# Estimates from a network trained on simulations

Formula  Theory  Remark  Electron barrier from the first layer into the second layer [eV]
LaY₀.₂₅Al₀.₇₅O₃/KTaO₃ heterojunction, pseudomorphic on KNb₀.₂₅Sb₀.₇₅O₃(001)  an ML model of a dielectric-dependent hybrid+SOC  this method failed a lab check  -2.58
Bi₀.₅Y₀.₅ScO₃/Ba₀.₅Pb₀.₅Hf₀.₇₅Ti₀.₂₅O₃ heterojunction, pseudomorphic on LSAT(001)  an ML model of a dielectric-dependent hybrid+SOC  this method failed a lab check  -1.08
β-Al0.5In0.25Ga1.25O3/β-AlIn0.5Ga0.5O3 on β-Al0.75In0.25GaO3(001)  an ML model of a dielectric-dependent hybrid+SOC  this method failed a lab check  -0.07
β-Al1.25In0.25Ga0.5O3/β-Al0.75Ga1.25O3 on β-Al0.75Ga1.25O3(−201)  an ML model of a dielectric-dependent hybrid+SOC  this method failed a lab check  -0.16
β-Al₁.₅In₀.₂₅Ga₀.₂₅O₃/β-Al₀.₅In₀.₂₅Ga₁.₂₅O₃ heterojunction, pseudomorphic on β-In₀.₂₅Ga₁.₇₅O₃(010)  an ML model of a dielectric-dependent hybrid+SOC  this method failed a lab check  -0.70
NaTaO3/YLuO3 on CaTiO3(001)  an ML model of a dielectric-dependent hybrid+SOC  this method failed a lab check  2.82
PbSn₀.₇₅Hf₀.₂₅O₃/Ca₀.₅Pb₀.₅Hf₀.₅Ti₀.₅O₃ heterojunction, pseudomorphic on LaSc₀.₂₅In₀.₇₅O₃(001)  an ML model of a dielectric-dependent hybrid+SOC  this method failed a lab check  0.17
KNbO₃/SrTi₀.₂₅Zr₀.₇₅O₃ heterojunction, pseudomorphic on BaSnO₃(001)  an ML model of a dielectric-dependent hybrid+SOC  this method failed a lab check  1.51
Ca₀.₅Ba₀.₅TiO₃/NaNbO₃ heterojunction, pseudomorphic on AgNbO₃(001)  an ML model of a dielectric-dependent hybrid+SOC  this method failed a lab check  -0.30
BiSc₀.₅Al₀.₅O₃/CaSnO₃ heterojunction, pseudomorphic on K₀.₅Ag₀.₅Ta₀.₇₅Sb₀.₂₅O₃(001)  an ML model of a dielectric-dependent hybrid+SOC  this method failed a lab check  0.14
β-Ga₁.₅In₀.₅O₃/β-Ga₁.₂₅Al₀.₇₅O₃ heterojunction, pseudomorphic on β-Al₀.₂₅In₀.₂₅Ga₁.₅O₃(2̄01)  an ML model of a dielectric-dependent hybrid+SOC  this method failed a lab check  0.66
PbTiO₃/KNbO₃ heterojunction, pseudomorphic on PbZr₀.₅Ti₀.₅O₃(001)  an ML model of a dielectric-dependent hybrid+SOC  this method failed a lab check  -0.43
β-Al0.5In0.25Ga1.25O3/β-Al1.25In0.25Ga0.5O3 on β-AlIn0.5Ga0.5O3(001)  an ML model of a dielectric-dependent hybrid+SOC  this method failed a lab check  0.44
Y₀.₅La₀.₅ScO₃/KNbO₃ heterojunction, pseudomorphic on La₀.₅Y₀.₅ScO₃(001)  an ML model of a dielectric-dependent hybrid+SOC  this method failed a lab check  -3.25
LaAl0.25Y0.75O3/LaScO3 on SrTiO3(001)  an ML model of a dielectric-dependent hybrid+SOC  this method failed a lab check  -0.53
BaGe₀.₅Ti₀.₅O₃/SrTiO₃ heterojunction, pseudomorphic on Ba₀.₅Sr₀.₅Zr₀.₅Ti₀.₅O₃(001)  an ML model of a dielectric-dependent hybrid+SOC  this method failed a lab check  -0.55